C-type Pr₂O₃(110)/orthorhombic MoO₃(100) stack
functional: ML-r2SCAN+rVV10 with HSE06 band edges
remark: 4f levels left out
valence band offset (Pr₂O₃ relative to MoO₃): 2.16 eV

Al₂GeTe₂ [No. 11]
functional: ML-r2SCAN+rVV10 and PBEsol+U
electronic contribution to the dielectric constant: 9.1